glassy Al-Mo-Nb (34 at.% Mo and 27 at.% Nb, balance Al); ML-r²SCAN (remark: a learned potential made the glass); density 6.96 g/cm³